Machine-learning estimates, not calculations

| formula | space group | system | method | result |
|---|---|---|---|---|
| Si-I | - | As at a Si site next to Cl substituting for Si | estimated HSE06 | fixed-charge binding energy (q = 0) 1.52 eV |
| wurtzite GaN | P63mc | substitutional C on the N site in the first coordination shell of the Sb_Ga substitutional defect | surrogate HSE06 | binding energy (positive if they attract) (C_N(-1) + Sb_Ga(+2) → C_N–Sb_Ga(+1)) 1.55 eV |
| wurtzite AlN | - | complex of Hf substituting for Al and Te on the N sublattice at nearest-neighbour separation | ML-predicted HSE06 | E_B (neutral) 1.47 eV |
| quartz (SiO2) | P3221 | complex of Y substituting for Si and a H interstitial | ML-estimated HSE06 | binding energy (positive if they attract) (Fermi level at the valence band's top) 0.55 eV |
| BN | F-43m | complex of a molybdenum atom occupying a boron site and silicon on the boron site | ML-predicted HSE06 | binding energy (positive if they attract) (Mo_B(+3) + Si_B(+1) → Mo_B–Si_B(+4)) -2.15 eV |
| rutile (TiO2) | - | As on the Ti site paired with an extra, interstitial Cu atom | ML-predicted HSE06 | stabilization energy of the pair in As_Ti(+1) + Cu_i(+3) → As_Ti–Cu_i(+4) 0.2 eV |
| β-Ga2O3 | - | oxygen interstitial beside a Cu_i interstitial | estimated HSE06 | charge-neutral pair binding energy 1.89 eV |
| monoclinic ZrO2 | - | Y on Zr's site next to interstitial Mn | ML-HSE06 | binding energy with pair and constituents neutral 3.38 eV |